{"compound": "Tl2HfSe3", "space_group": "P21/m", "system": "Ir on Hf's site", "method": "ML-HSE06", "remark": "further charges may be stable", "transition level below conduction band (0/-1) [eV]": 0.82}
{"compound": "ordered Mg0.8Hg0.2Se", "space_group": "I-4m2", "system": "Ni incorporated on the Mg sublattice (Ni_Mg)", "method": "ML-DD-RSH-CAM", "remark": "further charges may be stable", "transition level below conduction band (0/-1) [eV]": 0.45}
{"compound": "Zn2SnSiP4", "space_group": "I-4", "system": "Al on Si's site", "method": "ML-HSE06", "remark": "further charges may be stable", "transition level below conduction band (0/-1) [eV]": 1.92}
{"compound": "Ti3Sr2O8", "space_group": "C2/m", "system": "Nb incorporated on the Ti sublattice (Nb_Ti)", "method": "ML-DD-RSH-CAM", "remark": "further charges may be stable", "transition level below conduction band (0/-1) [eV]": 0.68}